Estimated by a model fitted to DFT

## ZrB2(10-11) deposited on ZrW2(110)
ML-predicted r2SCAN+rVV10 results
separation work: 4.7 J m-2

## RbBr(110) deposited on MnF2(110)
ML-predicted r2SCAN+rVV10 results
separation work: 0.43 J m-2

## Fd-3m HfW2(110) on P21/c Sr2B2O5(001)
ML-predicted r2SCAN+rVV10 results
remark: this method failed a lab check: work of separation
separation work: 1.82 J m-2

## FeRh(100) deposited on Mo2N(001)
ML-predicted r2SCAN+rVV10 results
separation work: 4.63 J m-2

## Mo(110) deposited on Ir3Ge7(110)
ML-predicted r2SCAN+rVV10 results
separation work: 3.84 J m-2

## cubic La(111) deposited on TiSb2(101)
ML-predicted r2SCAN+rVV10 results
separation work: 2.29 J m-2

## LaOBr(001) deposited on AgBr(100)
ML-predicted r2SCAN+rVV10 results
separation work: 0.46 J m-2

## TiAl(101) on NiSi2(110) (fluorite structure)
ML-predicted r2SCAN+rVV10 results
remark: this method has passed no lab check, and failed one on pairs that react
ideal work of separation (W_sep): 3.1 J m-2

## Co2MnSn(100) deposited on cubic TaN(100)
ML-predicted r2SCAN+rVV10 results
separation work: 4.09 J m-2

## Ti3O(0001) deposited on TiTe2(0001)
ML-predicted r2SCAN+rVV10 results
separation work: 2.13 J m-2

## YPt3(100) deposited on HfH2(101)
ML-predicted r2SCAN+rVV10 results
separation work: 4.13 J m-2

## Al3Sc(111) on top of rutile-type SnO2(101)
ML-predicted r2SCAN+rVV10 results
remark: this method failed a lab check: a work of adhesion's change between two substrates
ideal work of separation (W_sep): 3.71 J m-2